Machine-learning estimates, not calculations

* hexagonal Re(0001) grown on hexagonal Pd2Si(11-21): surrogate r²SCAN+rVV10 work of separation 4.24 J/m2
* Fm-3m Ir(111) on R-3m TlErS2(0001): surrogate r²SCAN+rVV10 (remark: this method failed a lab check: work of separation) work of separation 0.86 J/m2
* hexagonal Pd2Si(10-10) grown on rhombohedral SrNiF6(10-10): surrogate r²SCAN+rVV10 (remark: this method failed a lab check: work of separation) work of separation 2.56 J/m2
* cubic FeCo(110) grown on orthorhombic Ag2SeO4(011): surrogate r²SCAN+rVV10 (remark: this method failed a lab check: work of separation) work of separation 2.45 J/m2
* Fm-3m Ac(111) on R-3 CrGeTe3(0001): surrogate r²SCAN+rVV10 (remark: this method failed a lab check: work of separation) work of separation 1.47 J/m2
* rock-salt LaBi(100) grown on orthorhombic Sr2Nb2O7(010): surrogate r²SCAN+rVV10 (remark: this method failed a lab check: work of separation) work of separation 0.64 J/m2
* Cmc21 Sr2Nb2O7(010) on F-43m CuBr(110): surrogate r²SCAN+rVV10 work of separation 0.57 J/m2
* α2-Ti3Al(20-21) grown on hexagonal Ta2AlC(0001): surrogate r²SCAN+rVV10 work of separation 5.12 J/m2
* cubic VH2(111) grown on tetragonal Nb5Ge3(101): surrogate r²SCAN+rVV10 work of separation 2.78 J/m2
* cubic BaF2(110) grown on α-SrTa2O6(001): surrogate r²SCAN+rVV10 work of separation 0.8 J/m2
* C15 ZrW2(110) grown on orthorhombic YFeO3(100): surrogate r²SCAN+rVV10 (remark: this method failed a lab check: work of separation) work of separation 3.33 J/m2
* tetragonal HfH2(101) grown on orthorhombic TiGe2(111): surrogate r²SCAN+rVV10 work of separation 2.03 J/m2